Approximate values from a learned model (not simulated directly).

Compound & Symmetry & Theory & Static dielectric constant \\
\hline
Ba2Ga2CuHgF14 & P1 & ML-r2SCAN+U and HSE06 & 10 \\
Na2 Ni1 O2 & P-3m1, #164 & ML-r2SCAN+U+rVV10 and HSE06 & 8 \\
Al1 Bi1 Hf2 Ni2 & P21/c, #14 & ML-r2SCAN meta-GGA & 27 \\
Sr3Bi2Se6 & C2 & ML-r2SCAN and r2SCAN+rVV10 & 29 \\
Cd2In8P8SeS & C2/c & ML-r2SCAN meta-GGA & 12 \\
Dy2O3 & C2/m & ML-r2SCAN and HSE06 & 20 \\
Na1 Nd1 O8 W2 & C2/m, #12 & ML-r2SCAN meta-GGA & 13 \\
Co1 Hf1 Li1 Sn1 & F-43m, #216 & ML-r2SCAN meta-GGA & 31 \\
Bi4Te5S & Cm & ML-r2SCAN and r2SCAN+rVV10 & 84 \\
Ag3 Hf1 K1 S4 & P-43m, #215 & ML-r2SCAN meta-GGA & 6.5 \\
Hg1 Rb1 Tb1 Te3 & Cmcm, #63 & ML-r2SCAN and r2SCAN+rVV10 & 14 \\
Ge1 In1 O22 Sb12 Y1 & Cm, #8 & ML-r2SCANh & 20 \\
K3LiU3S8 & P21 & ML-r2SCAN and r2SCAN+rVV10 & 13 \\
Mg1 Na4 O6 Te1 & C2, #5 & ML-r2SCAN meta-GGA & 8 \\
K2Na8Br5F5 & P-62c & ML-r2SCAN and r2SCAN+rVV10 & 6.2 \\
Hf4 O15 Si3 Y1 & P21, #4 & ML-r2SCAN and PBEsol+U & 15 \\
H7 Mg3 Tc1 & P63/mmc, #194 & ML-r2SCAN meta-GGA & 14 \\
Cr4 Np1 S12 Sb3 Se4 & C2/m, #12 & ML-r2SCAN+rVV10 and PBEsol+U & 16 \\
YMg4AlIn2O10 & P21 & ML-r2SCAN, with HSE06's ε∞ & 12 \\
Gd3 In5 O12 & Ia-3d, #230 & ML-r2SCAN and HSE06 & 17 \\
Lu1 Nb1 O4 & C2/c, #15 & ML-r2SCAN0 & 18 \\
Ge2 Mn10 Se20 Sn3 & I-4, #82 & ML-r2SCAN and r2SCAN+rVV10 & 11 \\
As1 Be2 P3 Sn2 & C2, #5 & ML-r2SCAN meta-GGA & 12 \\
Al4 O8 Ti1 & C2/m, #12 & ML-r2SCAN meta-GGA & 19 \\